Predictions of a model fitted to DFT for materials that may not exist.

## Rb4Sr6Mo2O9 (space group P4/nmm)
ML-DFT (r2SCAN) results
K_0: 48.4 GPa

## RbAlF4 (space group Cmcm)
ML-hybrid DFT (HSE06) results
ε_∞: 1.93

## FeCoTe4 bilayer
ML-r2SCAN+rVV10 results
remark: this method failed a lab check
work of separation W_sep: 0.566 J/m2

## NiAu15Si8 (space group No. 119)
ML-DFT (r2SCAN) results
G-modulus: 25.2 GPa

## SnS2 monolayer supported on Co(10-10)
ML-r2SCAN+rVV10 results
W_ad (unrelaxed): 5.77 J/m2

## Bi6GeS10 (space group No. 166), (0001) surface, from the bulk band edges
ML-r2SCAN+rVV10 results
valence band maximum below the vacuum level: 6.19 eV

## V2SF4 (space group P4/nmm)
ML-DFT (r2SCAN) results
predicted energy gap: 0.38 eV

## cubic RbI(100) on top of cubic Cs2SnCl6(100)
ML-r2SCAN+rVV10 results
remark: this method failed a lab check
W_sep: 0.14 J/m2

## Sc4RuRhPb2 (space group No. 123)
ML-DFT (r2SCAN) results
formation energy per atom: -0.60 eV atom⁻¹

## Cu3Au(111)–polar orthorhombic hafnia-structured ZrO2(100) interface
ML-r2SCAN+rVV10 with HSE06 band edges results
Schottky barrier to the conduction band: 1.45 eV

## Sr5Zn3Se9S3 (space group No. 3)
ML-r2SCAN and r2SCAN+rVV10 results
total (electronic + ionic) dielectric constant: 12.9

## Ba2InO3Br (space group No. 129)
ML-DFT (r2SCAN) results
ε_∞: 3.93

## Sr3Zn3Se2O12 (space group No. 109)
ML-r2SCAN+rVV10 results
G-modulus: 55 GPa

## Mo3N4 (space group No. 62), (100) surface, from the bulk band edges
ML-DFT (r2SCAN) results
valence band maximum below the vacuum level: 5.34 eV

## CsYO2 (space group No. 33)
ML-hybrid DFT (HSE06) results
predicted energy gap: 4.68 eV

## RbFe2S3 (space group No. 63)
ML-r2SCAN+rVV10 and HSE06 results
total (electronic + ionic) dielectric constant: 8.5

## Ba2Sc3InSn2S10 (space group I4/mcm)
ML-r2SCAN and HSE06 results
ε_∞: 7.10

## GeWO4 (space group No. 4)
ML-hybrid DFT (HSE06) results
predicted energy gap: 1.79 eV

## amorphous Si16Ga18Te66
ML-hybrid DFT (HSE06) results
remark: a learned potential made the glass
predicted band gap excluding tail states: 1.60 eV

## chi-phase Zr5Re24
ML-DFT (r2SCAN) results
predicted energy gap: 0.00 eV

## C12H16Rb2N12O16Zn (space group No. 12)
ML-r2SCAN+rVV10 results
formation energy per atom: -0.84 eV atom⁻¹

## In0.1875Al0.1875Ga0.625As/Ge heterojunction grown on Zn0.575Cd0.425Se(110)
ML-HSE06+SOC results
remark: this method failed a lab check
conduction band step from the first layer to the second layer: -0.16 eV

## RbMgI3 (rubidium magnesium triiodide) (space group No. 194)
ML-r2SCAN+U+rVV10 results
predicted energy gap: 3.63 eV

## La4Y12Fe10Cu3C14 (space group No. 139), (001) surface
ML-DFT (r2SCAN) results
specific surface energy: 1.14 J/m2